In place of calculations or measurements, all entries below give a machine-learned model's estimate of what the named method would yield. Some random noise has been added.

With exchange and correlation described by ML-estimated r2SCAN, the relaxed film-substrate work of separation for the Co(0001)/Ti-ended Ti5Si3(0001) (Mn5Si3 structure) boundary decorated with 0.22 ML of S (remark: not checked against measurements) is 2.5 J/m2.
In the ML-estimated r2SCAN description of the Re(0001)/TiO2(101) (rutile structure) interface after the addition of C at 3.0 atoms per nm² (remark: not checked against measurements), the work of separation (relaxed separated slabs minus the joined interface, per unit area, with the impurity on its preferred side) is 1.5 J/m².
Evaluating the relaxed interfacial work of separation for the interface between Cu(001) and sinoite-type Si2N2O(010) containing Cl at 7.6 atoms per nm² (remark: this method failed its lab check) with ML-estimated r2SCAN+rVV10 gives 0.2 J/m2.
ML-estimated r2SCAN puts the relaxed separation energy per unit area for a layer of In(101) on a substrate of TaN-ended ε-Fe2N-type Ta2N(-12-11) with 7.8e14 atoms/cm² of B sandwiched between them (remark: not checked against measurements) at about 1.5 J/m2.
Evaluating the relaxed adhesion energy (work per area to split the interface, minimized over which surface keeps the impurity) for the Ir(111)/PtCoO2(11-20) (delafossite structure) junction incorporating an amount of F equivalent to 0.61 ML (remark: not checked against measurements) with ML-estimated r2SCAN gives about 1.58 J/m2.
